Estimated by a model fitted to DFT

formula & functional & remark & result \\
\hline
titanium nitride (001) bonded to Ta-terminated tantalum diboride (0001) (aluminium diboride type) & estimated r2SCAN+rVV10 & this method has passed no lab check, and failed one on pairs that react & ideal work of separation (W$_{sep}$) 2.8 J m-2 \\
titanium trialuminide (001)/cadmium diphosphide (110) junction & estimated r2SCAN+rVV10 & this method failed a lab check: work of separation & separation work 1.9 J m-2 \\
hafnium monosilicide (210)/pentaniobium trisilicide (100) junction & estimated r2SCAN+rVV10 & - & separation work 3.7 J m-2 \\
OsAs$_{2}$(010)/cubic zinc sulfide (110) junction & estimated r2SCAN+rVV10 & - & separation work 1.3 J m-2 \\
Pm-3m Ti3AlC(100) on P63/m PrBr3(10-11) & estimated r2SCAN+rVV10 & this method failed a lab check: work of separation & separation work 0.8 J m-2 \\
zirconium monosulfide (001)/zinc aluminate (100) junction & estimated r2SCAN+rVV10 & this method failed a lab check: work of separation & separation work 1.4 J m-2 \\
barium calcium tungstate (110)/lead selenide (100) junction & estimated r2SCAN+rVV10 & - & separation work 1 J m-2 \\
NbRu(101)/sodium fluoride (100) junction & estimated r2SCAN+rVV10 & this method failed a lab check: work of separation & separation work 0.7 J m-2 \\
zinc gallium selenide (100)/titanium dioxide (112) (I4$_{1}$/amd) junction & estimated r2SCAN+rVV10 & - & separation work 0.5 J m-2 \\
Ir$_{4}$Si$_{5}$(100)/Pt$_{6}$Si$_{5}$(001) junction & estimated r2SCAN+rVV10 & - & separation work 3.3 J m-2 \\
Mo$_{3}$Te$_{4}$(01$\bar{1}$2)/manganese antimonide (10$\bar{1}$0) junction & estimated r2SCAN+rVV10 & - & separation work 0.9 J m-2 \\
tin disulfide (0001)/beryllium diphosphide (11$\bar{1}$) junction & estimated r2SCAN+rVV10 & - & separation work 0.3 J m-2 \\
C2/m Ni3Sn4(100) on I-42d CuGaS2(101) & estimated r2SCAN+rVV10 & this method failed a lab check: work of separation & separation work 1.5 J m-2 \\
I4/mcm Zr2Ni(110) on Pm-3m TiRe(111) & estimated r2SCAN+rVV10 & - & separation work 5.1 J m-2 \\
silver(111)/copper(110) junction & estimated r2SCAN+rVV10 & - & separation work 2.7 J m-2 \\
P-3m1 La2O3(0001) on C2/c BiVO4(110) & estimated r2SCAN+rVV10 & - & separation work 0.9 J m-2 \\